Surrogate-model predictions.

(001)-oriented In4SbAs3 surface in P21/m / ML-r2SCAN+rVV10 / surface energy: 0.6 J/m²
SrEr6MnS7O4 in P1 / ML-r2SCAN (remark: without LO-TO splitting) / highest zone-center phonon frequency: 543 cm⁻¹
YTc2Al in Cmcm / ML-r2SCAN+rVV10 / shear modulus: 52 GPa
Li4Cu3SiMo3Pd9 in Cmmm / ML-r2SCAN, quasi-harmonic to first order / mean linear thermal expansion at 300 K by r2SCAN: 14 10⁻⁶/K
LaIr2/zinc telluride (110) interface / ML-r2SCAN / interface energy: 0.1 J/m²
Mg0.25Cd0.75S/Ga0.875In0.125As heterostructure (substrate: InP(001)) / ML-HSE06 + spin-orbit coupling (remark: this method failed a lab check) / hole barrier from the first layer into the second: -1.7 eV
MgCoAlO4 in P4122 / ML-r2SCAN+U / mean electron effective mass: 2.1 electron masses
Cs2Ba2PuUAl2S11 in P21/c / ML-r2SCAN+rVV10 / formation energy: -1.8 eV per atom
hafnium monosulfide (HfS) in I41md / ML-r2SCAN / bulk modulus: 161 GPa
(100)-oriented PbRh2O4 surface in Fd-3m / ML-r2SCAN / ionization potential: 4.0 eV
Rb4La3YSn3S13 in R-3m / ML-r2SCAN+rVV10 / mean electron effective mass: 0.7 electron masses
Tb3Au3Cl6F11 in I4cm, F vacancy / ML-DD-RSH-CAM (remark: further charges may be stable; 4f levels left out) / transition level above valence band (+1/0): 1.7 eV
Mn4FeO8 in C2/m, (20-1) surface, from the bulk band edges / ML-HSE06 / ionization potential: 6.2 eV
Ba2YCu5S6 in C2/m / ML-r2SCAN (remark: without LO-TO splitting) / highest zone-center phonon frequency: 354 cm⁻¹
Mg0.375Zn0.625O/Mg0.1875Cd0.0625Zn0.75O on GaN(0001) / ML-HSE06 + spin-orbit coupling (remark: this method failed a lab check) / hole barrier from the first layer into the second: -0.2 eV
Ba3GeO(010) with a Cu3Al(100) overlayer / ML-r2SCAN+rVV10 with HSE06 band edges (remark: this method failed a lab check) / electron barrier: 0.7 eV
aluminum in platinum at 900 K / ML-r2SCAN / free energy of segregation to grain boundaries: 0.0 eV
MnRu5Al6 in Cmmm / ML-r2SCAN / plasma frequency: 4.2 eV
CrThAsO6 in P-31c / ML-r2SCAN+U and HSE06 / electronic permittivity: 4.1
LaEr3O4Te2 in P4mm / ML-HSE06 (remark: 4f levels left out) / estimated band gap: 2.1 eV
P63/mmc BaNiO3(10-10) on R3m InSe(0001) / ML-r2SCAN+rVV10 with HSE06 band edges / valence offset (film less substrate): -0.1 eV
a-Si0.53Y0.2Al0.17Zr0.1O1.365N0.3 / ML-r2SCAN with HSE06's shift (remark: a learned potential made the glass; this method failed a lab check) / estimated Tauc gap: 4.7 eV
Cs3Na4Hg2BSe7 in Pmmn / ML-r2SCAN+rVV10 / bulk modulus: 22 GPa
(110)-oriented Be3P2O8 surface in I-43m / ML-r2SCAN / surface energy: 0.9 J/m²
(0001)-oriented Y2GeAs3 surface in P-3m1 / ML-r2SCAN / work function: 5.4 eV
In0.6875Ga0.3125As0.75P0.25/InAs0.1875P0.75Sb0.0625 heterostructure (substrate: InP(001)) / ML-HSE06 + spin-orbit coupling (remark: this method failed a lab check) / hole barrier from the first layer into the second: 0.1 eV
interface between Pb3Ni and amorphous hafnium silicate / ML-r2SCAN (remark: a learned potential made the glass; this method failed a lab check) / effective work function: 4.3 eV
Y2ThIr9 in R-3m, neutral iridium vacancy (VIr), Ir-rich / ML-r2SCAN / formation energy: 0.9 eV
Hf2TaVO6 in Imm2 / ML-HSE06 / electronic permittivity: 6.6
titanium aluminide/aluminum nitride (000-1) interface / ML-r2SCAN / interface energy: 1.7 J/m²
vanadium diboride/silicon(111) interface / ML-r2SCAN with HSE06 band edges (remark: this method failed a lab check) / electron barrier: 0.6 eV
interface between Mg3V and amorphous zirconia / ML-r2SCAN (remark: a learned potential made the glass; this method failed a lab check) / effective work function: 3.5 eV